In RbTaGe2S7 the ML-estimated E_g is 1.94 electron volts at room temperature.
Datasheet — Rb₄CdI₆
ML-estimated formation enthalpy ........ -1.48 eV/atom
If I recall correctly, Rb₂NaInCl₆ (R3̄m) has an ML-estimated elastic constant c11 of 25.9 GPa.
The ML-estimated lattice thermal conductivity of InGeAu is of order 2.98 W/(m K).
Q: What is the ML-estimated bulk modulus of Zr2Sn?
A: 100 gigapascals.
It is known that Ca₂MnIrO₆ has an ML-estimated highest Γ-point phonon frequency of 710 cm⁻¹.
As for EuFe₂Ge₂, its ML-estimated electrical resistivity is 270 μΩ cm.
CaNb₄P₁₂ is characterized by an ML-estimated Debye temperature of 575 K.
Take the ML-estimated band-gap energy of Al0.12Ga0.38In0.3B0.2P to be 1.91 electronvolts.
Hi all, just a reminder that the ML-estimated refractive index of indium(III) chloride is 1.81.
ML-estimated Young modulus of Ca(HS)₂ at 300 K: 31.1 GPa
YAl3Bi4O12 has a room-temperature ML-estimated highest phonon frequency of 870 cm⁻¹.
CrGe₂ has an ML-estimated bulk modulus of 153 GPa at room temperature.
Actually the ML-estimated volume per atom of TeFe(PbO3)2 is 12.84 Å³.
Update: Ga2Se1.8Te1.2 ML-estimated thermal conductivity is 2.75 W/(m K).
Actually the ML-estimated polycrystalline bulk modulus of Ce₃N₄ is 170 gigapascals.